Estimates for ideal, clean interfaces

ML-estimated r²SCAN+rVV10 gives LuMg(110) (Pm-3m) on a Cs(110) (Im-3m) substrate an interfacial work of separation of 0.52 J m-2.